Be4Sr4Si19 (I-43m); ML-hybrid DFT (HSE06); predicted band gap: 0.64 eV
RuNiGe (Cm); ML-hybrid DFT (HSE06); predicted band gap: 0.00 eV
Sr3U2O19As4 (C2/c); ML-hybrid DFT (HSE06); predicted band gap: 4.36 eV
W3Y4Pr2N12 (R32); ML-hybrid DFT (HSE06) (remark: 4f levels left out); predicted band gap: 2.69 eV
Ni6CrNb (Pmm2); ML-hybrid DFT (HSE06); predicted band gap: 0.00 eV
Mg2As2O7 (Fd-3m); ML-hybrid DFT (HSE06); predicted band gap: 2.65 eV
Lu4SiSeO7 (C2/m); ML-hybrid DFT (HSE06); predicted band gap: 3.84 eV
Rh2NiFe3S12 (P2_1/c); ML-hybrid DFT (HSE06); predicted band gap: 0.11 eV